Within ML-r2SCAN + SOC, Ba5 Ca1 Ce3 S12 [I-42d] is found to have a valence-band spin-splitting coefficient α of 0.0561 eV Å.
Fr2NaF3 [Cmcm] was studied in ML-r2SCAN + SOC, where its valence-band spin-splitting coefficient α equals 0.0000 eV Å.
C14H17N3O5 [P-1] was studied in ML-r2SCAN + SOC, where its valence-band spin-splitting coefficient α equals 0.0000 eV Å.
Within ML-r2SCAN + SOC, Ca6YMg3RhO12 [R-3c] is found to have a valence-band spin-splitting coefficient α of 0.0000 eV Å.